# Approximate values from a learned model for materials that may not exist (not simulated directly)

According to ML-r2SCAN meta-GGA, amorphous silicon lanthanum titanium oxynitride (La/(Si+La+Ti) = 0.13, Ti/(Si+La+Ti) = 0.05, N/(N+O) = 0.31) (remark: a learned potential made the glass) has a form. energy of -2.39 eV/atom.
According to ML-r2SCAN meta-GGA, a neutral vacancy on the Zn sublattice in HfZnO3 [No. 148] (in the zinc-rich limit) has a defect formation energy of 6.63 eV.
According to ML-r²SCAN+rVV10, W(110) on top of AlN(10−10) (remark: this method failed a lab check) has a separation work of 3.06 J/m2.
According to ML-r²SCAN+rVV10, CsCuHfSe3 [Cmcm] has a me* of 0.61 mₑ.
At the ML-r²SCAN+rVV10 level, amorphous Si0.82Hf0.1Na0.08O1.88 (remark: a learned potential made the glass) shows an energy of formation from the elements of -3.01 eV/atom.
According to ML-r2SCAN meta-GGA, CrU3Ge5 [No. 193] has an ωp of 2.14 eV.
According to ML-r2SCAN meta-GGA, a-SiO2/(Tm,Y)Ox/a-HfO2 (Tm:Y = 50:50 in the interlayer) (remark: a learned potential made the glass; this method failed a lab check; the HfO2 is largely crystalline) has a threshold voltage shift of -0.318 V.
At the ML-r²SCAN+rVV10 with HSE06 band edges level, Al3Sc(111) on top of baddeleyite-structured ZrO2(111) shows an Ec − EF at the interface of 1.00 eV.
According to ML-r²SCAN+rVV10 with HSE06 band edges, Im-3m Cr(100)/Pbam BaZrO3(001) (remark: this method failed a lab check) has an Ec − EF at the interface of 0.71 eV.
At the ML-r2SCAN meta-GGA level, MgSrBa2Si2O8 (01-11) [No. 164] (from the bulk band edges) shows an ionisation energy of 4.54 eV.
At the ML-r²SCAN+rVV10 level, AgMg(110) on NaCl(001) (rock salt structure) (remark: this method failed a lab check) shows a separation work of 0.28 J/m2.
According to ML-r2SCAN meta-GGA, the (131) surface of Nb5GaSi2 [Fmmm] has a specific surface energy of 2.39 J/m2.